# Machine-learning estimates for possibly hypothetical materials

At the ML-DFT (r2SCAN) level, monoclinic Li4NiHfO6 (P21) shows a mean electron mass of 4 electron masses.
At the ML-DFT (r2SCAN) level, Ge and Zr on each other's sites in ZrGe2 (Cmcm) (charge: 0) shows an energy to exchange two nearby atoms of 3.4 eV.
According to ML-r²SCAN+rVV10 with HSE06 band edges, the ScAl3N4(010) [wurtzite (11-20)]/hexagonal MoTe2(0001) heterojunction, lattice match 2 has a valence offset (film less substrate) of -1.1 eV.
According to an ML model of the study of a defect (r²SCAN, against HSE06's band edges), Zn on Ga's site in GaAlN2 (Pmc21) (remark: further charges may be stable) has a defect's formation energy in mid-gap, under the growth that favours it of 1.2 eV.
According to ML-DFT (r2SCAN), tetragonal MnIn3 (P4/mmm) has a plasma frequency of 5.3 eV.
According to ML-DFT (r2SCAN), rhombohedral In5Bi (R32) has a shear modulus of 7 GPa.
At the ML-r²SCAN+rVV10 with HSE06 band edges level, P21/c As2S3(010) on Fm-3m CsF(100) shows a valence offset (film less substrate) of 1.1 eV.
At the ML-HSE06 + spin-orbit coupling level, the InxGa1−xN (x = 0.125)–AlxGa1−xN (x = 0.0625) heterointerface on In0.3125Al0.6875N(0001) (remark: this method failed a lab check) shows a hole barrier from the first layer into the second of 0.1 eV.
According to ML-r²SCAN+rVV10, triclinic Sc2Te3 (P-1) (at 300 kelvin) has an isotopically pure lattice thermal conductivity of 3.1 W/(m K).
At the ML-DFT (r2SCAN) level, trigonal Ra4CeThO8 (P-3) shows a bulk modulus of 85 GPa.
At the ML-DFT (r2SCAN) level, tetragonal SrRh4Si3 (P4/mmm) shows an energy of formation of -0.9 eV per atom.
At the ML-r²SCAN, from the Fermi surface level, K2SnFe3O9 (P3m1) shows a mean plasma frequency of 1.1 eV.
At the ML-r²SCAN+rVV10 with HSE06 band edges level, the GaPO4(01−12)/Rh(001) interface shows an electron barrier of 2.7 eV.
According to ML-DFT (r2SCAN), monoclinic Sr2PtAu (P21/m) has a shear modulus of 24 GPa.
According to ML-HSE06 + spin-orbit coupling, the GaAs1−xSbx (x = 0.0625)–Al0.6875Ga0.3125As0.5625P0.4375 heterointerface on GaAs(001) (remark: this method failed a lab check) has a hole barrier from the first layer into the second of 0.7 eV.
According to ML-HSE06+D3, cubic Bi3Y5Se12 (Ia-3d) (remark: without LO-TO splitting) has a top optical phonon of 226 cm⁻¹.